# Learned estimates of DFT results

formula & method & remark & work of separation [J/m²] \\
\hline
CaTe(100)/Rb2S3(110) stack & ML-r²SCAN+rVV10 & this method failed a lab check & 0.30 \\